Please note that all values here are machine-learned estimates of the indicated method's results, not actual calculations or measurements. Some random noise has been added.

The ML-HSE06 defect-pair binding energy (all species neutral, positive for attraction) for litharge-type SnO with the Co interstitial sitting right next to a single Ag atom replacing Sn is 1.8 eV.
Result for substitutional Zr on the Ga site and interstitial C on neighbouring sites in GaAs (F-43m), ML-HSE06 level, binding energy (neutral pair relative to its separate neutral parts, positive if bound): 2.59 eV.
The ML-HSE06 result for the binding energy (cost of moving the two defects far apart, all species neutral) of the nearest-neighbour pair of Zr on a host lattice site and a single Ge atom replacing Si in Si (Fd-3m) is about 0.2 eV.
The defect-defect binding energy that ML-HSE06 assigns to the nearest-neighbour configuration of one H atom in place of a host S atom and As on the S sublattice in ZnS (remark: all defects neutral) is 1.45 eV.
For reference, the ML-r2SCAN separation energy per unit area (after relaxation, impurity kept on the side that minimizes the energy) for Ir(111) in contact with Al-ended Ti3AlC2(0001) (312 MAX structure) across an interface containing 1.4e15 atoms/cm² of C (remark: not checked against measurements) is 1.4 J/m².
For a system consisting of Zr at an interstitial site sitting between the HfRu (relaxed from COD 1538250) film and the Si(001) surface (remark: an idealized interface), the ML-r2SCAN interface segregation energy is -2.25 eV.
Property: binding energy (separated minus paired, all defects neutral); system: a defect pair in Ge (Fd-3m) with a single Ni atom replacing Ge next to Br occupying one Ge site; ML-HSE06 value: 1.6 eV.
The ML-HSE06 total complex binding energy (summed formation energies of the neutral constituents minus that of the neutral cluster) for a cluster of two C and two In substituted next to a vacancy in silicon is 3.76 eV.
The ML-r2SCAN prediction for the segregation energy (best interface site versus semiconductor bulk, negative values favour pile-up) of an interstitial Cr atom placed at the YS (relaxed from COD 1539528)-on-Si(111) interface (remark: an idealized interface) is about -0.84 eV.
Checked the ML-r2SCAN energy of segregation (dopant at the optimal interface site minus dopant in the semiconductor) for the Ag interstitial sitting between the GdSi2 film and the Si(001) surface (remark: an idealized interface) and got -2.6 eV.
At the ML-HSE06 level, the sequential binding energy (energy with which the preformed neutral cluster holds one further neutral interstitial) for silicon containing a single Ti interstitial attached to a cluster of four C substituted next to a vacancy is about 4.0 eV.
In the case of a defect pair in SiGe (F-43m) with substitutional B on the Ge site next to the Na_i defect, the pair binding energy (energy of the isolated neutral defects minus that of the neutral pair) from ML-HSE06 is about 1.2 eV.
The ML-r2SCAN data give the relaxed separation energy per unit area for an interface holding an amount of Cl equivalent to 1.43 ML between Bi(0001) and Al-ended 211 MAX-type V2AlC(0001) (remark: not checked against measurements) as about 0.1 J/m2.
The energy of segregation (dopant at the optimal interface site minus dopant in the semiconductor) that ML-r2SCAN assigns to an interstitial Mn atom at the interface of TaC on Ge(110) (remark: an idealized interface) is -3.2 eV.
The ML-HSE06 number for the complex binding energy (sum of the two neutral formation energies minus that of the neutral pair) of the Pt interstitial with La on the Cu sublattice as its nearest neighbour in cuprite Cu2O is 1.45 eV.
